| crystal | space group | method | shear modulus [GPa] |
|---|---|---|---|
| orthorhombic SrMg2Ga4 | Immm | ML-r²SCAN | 32.5 |
| trigonal NaLi2CeSb2 | P-3m1 | ML-r²SCAN | 30.5 |
| tetragonal LiNi3 | P-4m2 | ML-r²SCAN | 69 |
| rhombohedral AlGeSiAs | R32 | ML-r²SCAN+rVV10 | 44.2 |
| triclinic Y16FeW7O48 | P1 | ML-r²SCAN | 67 |
| rhombohedral Sr3Al4Zn2NiO12 | R-3 | ML-r²SCAN | 49 |
| tetragonal Sc3Te2O2 | P42/nnm | ML-r²SCAN | 37.3 |
| orthorhombic Sr3In4Bi4 | Immm | ML-r²SCAN+rVV10 | 9.0 |
| Sr3Ac2Pb3O2 | P-6 | ML-r²SCAN+rVV10 | 27.1 |
| orthorhombic Mo4Pb2S9O3 | Ibam | ML-r²SCAN+rVV10 | 24.6 |
| monoclinic Cs4Hg3Zn3Ge2Se12 | C2 | ML-r²SCAN | 11.4 |
| orthorhombic Mg2Zr4Ti | Cmmm | ML-r²SCAN | 33.0 |
| hexagonal Ba2CuIn | P63/mmc | ML-r²SCAN+rVV10 | 5.2 |
| hexagonal LaV3O6 | P6322 | ML-r²SCAN | 61 |
| tetragonal NiMg7O8 | P4/mmm | ML-r²SCAN | 134 |
| orthorhombic HfCu2Ti3 | Cmcm | ML-r²SCAN | 54 |
| tetragonal P2SiO5 | I41/amd | ML-r²SCAN | 21.2 |
| MgAl3GeN5 | C2221 | ML-r²SCAN | 115 |
| trigonal Mn2CoAs3 | P-3m1 | ML-r²SCAN | 54 |
| cubic Na10CaSn12 | I-43m | ML-r²SCAN | 11.4 |
| ZrRhPtZn | I-4m2 | ML-r²SCAN | 74 |
| rhombohedral Yb3W5 | R-3m | ML-r²SCAN | 50 |
| monoclinic CaSc2HfAs4 | P2/m | ML-r²SCAN | 57 |
| triclinic Rb2MgS3 | P-1 | ML-r²SCAN+rVV10 | 9.2 |